Estimates for ideal, clean interfaces

Within ML-r²SCAN+rVV10, CuBr(110) with a SnS(100) overlayer is found to have a work of separation of 0.26 J m⁻².
GaAs(110) with a LaScO3(001) overlayer was studied in ML-r²SCAN+rVV10, where its work of separation equals 1.32 J m⁻².
Within ML-r²SCAN+rVV10, PrOBr(001) with a FePt(001) overlayer (remark: this method failed a lab check: work of separation) is found to have a work of separation of 0.71 J m⁻².
Within ML-r²SCAN+rVV10, FeSi2(010) with a BaPd(111) overlayer (remark: this method failed a lab check: work of separation) is found to have a work of separation of 2.08 J m⁻².
Within ML-r²SCAN+rVV10, SiC(110) (F-43m) with a V8N(100) overlayer (remark: this method failed a lab check: work of separation) is found to have a work of separation of 5.63 J m⁻².
Within ML-r²SCAN+rVV10, AgAlTe2(101) with an Y2BiO2(103) overlayer (remark: this method failed a lab check: work of separation) is found to have a work of separation of 0.6 J m⁻².
Ga(010) on top of TaSi2(0001) was studied in ML-r²SCAN+rVV10 (remark: this method has passed no lab check, and failed one on pairs that react), where its work of separation equals 2.51 J m⁻².
ScGe2(010) with a TaN(10-10) (P-62m) overlayer was studied in ML-r²SCAN+rVV10, where its work of separation equals 3.24 J m⁻².